Mo (110)/SnO2 (110) junction, lattice match 2 / ML-r2SCAN+rVV10 (remark: this method failed a lab check) / separation work 2.61 J m⁻²
Rb2O (111)/GeSb2Te4 (0001) junction / ML-r2SCAN+rVV10 (remark: this method failed a lab check) / separation work 0.35 J m⁻²
Pna21 ZnSiN2(010) on Pna21 ZnCl2(110) / ML-r2SCAN+rVV10 (remark: this method failed a lab check) / separation work 0.89 J m⁻²
Sc2Se3 (001)/CuInSe2 (110) junction / ML-r2SCAN+rVV10 (remark: this method failed a lab check) / separation work 0.93 J m⁻²
TiO2 (100) [P42/mnm]/TaRuSb (110) junction / ML-r2SCAN+rVV10 (remark: this method failed a lab check) / separation work 1.55 J m⁻²
SiS2 (100)/NbGa2 (0001) [P6/mmm] junction / ML-r2SCAN+rVV10 (remark: this method failed a lab check) / separation work 1.40 J m⁻²
AgAlS2 (101)/Nb2GaC (0001) junction / ML-r2SCAN+rVV10 (remark: this method failed a lab check) / separation work 2.72 J m⁻²
P6422 TaSi2(10-10) on P63mc CdS(10-10) / ML-r2SCAN+rVV10 (remark: this method failed a lab check) / separation work 1.51 J m⁻²
Pr2O2Se (0001)/MoSe2 (0001) junction / ML-r2SCAN+rVV10 (remark: this method failed a lab check) / separation work 0.39 J m⁻²
BaZnOS (010)/ZnO (11-20) junction / ML-r2SCAN+rVV10 (remark: this method failed a lab check) / separation work 0.80 J m⁻²
Fd-3m YPt2(110) on P-6m2 WC(10-10) / ML-r2SCAN+rVV10 (remark: this method failed a lab check) / separation work 3.58 J m⁻²
R-3c TeO3(0001) on I-4 ZnIn2Te4(001), fit 2 / ML-r2SCAN+rVV10 (remark: this method failed a lab check) / separation work 2.17 J m⁻²
Cr (100)/BaGeO3 (001) junction / ML-r2SCAN+rVV10 (remark: this method failed a lab check) / separation work 0.95 J m⁻²
Ti2O3 (0001)/Po (100) junction / ML-r2SCAN+rVV10 (remark: this method failed a lab check) / separation work 1.57 J m⁻²
Pd2Si (11-21)/ScGe (111) junction / ML-r2SCAN+rVV10 (remark: this method failed a lab check) / separation work 2.42 J m⁻²
Nb3Pt (110)/ThS2 (100) junction / ML-r2SCAN+rVV10 (remark: this method failed a lab check) / separation work 2.48 J m⁻²
Ru (0001)/Ru5Si3 (110) junction / ML-r2SCAN+rVV10 (remark: this method failed a lab check) / separation work 5.22 J m⁻²
CsS (101)/Ge (100) junction, lattice match 3 / ML-r2SCAN+rVV10 (remark: this method failed a lab check) / separation work 0.57 J m⁻²
MgF2 (101)/CuInTe2 (001) junction / ML-r2SCAN+rVV10 (remark: this method failed a lab check) / separation work 0.20 J m⁻²
ScAl3N4 (010) [wurtzite (11-20)]/Ca2Ta2O7 (100) junction, lattice match 2 / ML-r2SCAN+rVV10 (remark: this method failed a lab check) / separation work 1.68 J m⁻²
I41/amd Sn(110) on P213 CoSi(100) / ML-r2SCAN+rVV10 (remark: this method failed a lab check) / separation work 1.99 J m⁻²
Li (110)/HgCdTe2 (001) [zincblende (100)] junction / ML-r2SCAN+rVV10 (remark: this method failed a lab check) / separation work 1.44 J m⁻²
BaTi2O5 (001)/Mg2V2O7 (010) junction / ML-r2SCAN+rVV10 (remark: this method failed a lab check) / separation work 0.76 J m⁻²
Cu3Ge (100)/Be (10-11) junction / ML-r2SCAN+rVV10 (remark: this method failed a lab check) / separation work 2.63 J m⁻²